Estimated by a model fitted to DFT

Formula, Theory, Remark, Work of separation [J/m²]
hexagonal Hf5Al3N (0001)/cubic AlAs (111)A, ML-estimated r²SCAN+rVV10, this method failed a lab check: work of separation, 2.75
cubic ScAl3 (100)/hexagonal YSi2 (10-11), ML-estimated r²SCAN+rVV10, -, 1.76
body-centered cubic Mo (100)/rhombohedral KLaTe2 (10-14), ML-estimated r²SCAN+rVV10, this method failed a lab check: work of separation, 1.47
Ni (111)/Ta2B (101), ML-estimated r²SCAN+rVV10, "this method has passed no lab check, and failed one on pairs that react", 4.61
Pm-3m CoGa(110) on Pm-3m Cu3Au(100), ML-estimated r²SCAN+rVV10, -, 3.32
I4/mmm In(101) on P6/mmm YbSi2(10-11), ML-estimated r²SCAN+rVV10, -, 1.08
rutile-type IrO2 (110)/hexagonal Cd (10-10), ML-estimated r²SCAN+rVV10, -, 1.97
cubic V3Ge (110)/hexagonal MoP (10-10), ML-estimated r²SCAN+rVV10, -, 4.61
hexagonal Ru7B3 (10-10)/cubic Ar (100), ML-estimated r²SCAN+rVV10, this method failed a lab check: work of separation, 0.21
β-Co (100)/tetragonal CuInS2 (101), ML-estimated r²SCAN+rVV10, this method failed a lab check: work of separation, 2.26
Cmcm CrB(010) on Pnnm Pd2B(010), ML-estimated r²SCAN+rVV10, -, 3.96
tetragonal Ti5Se4 (100)/rhombohedral IrF3 (01-12), ML-estimated r²SCAN+rVV10, this method failed a lab check: work of separation, 1.55
tetragonal NbTe4 (111)/trigonal SnS2 (0001), ML-estimated r²SCAN+rVV10, this method failed a lab check: work of separation, 0.19
P63/mmc Nb4AlC3(0001) on P3221 SiO2(10-10), ML-estimated r²SCAN+rVV10, this method failed a lab check: work of separation, 3.16
tetragonal Zr3Te (100)/layered hexagonal MgMoN2 (10-12), ML-estimated r²SCAN+rVV10, this method failed a lab check: work of separation, 3.17
B2 NdCd (110)/tetragonal W2B (101), ML-estimated r²SCAN+rVV10, -, 3.3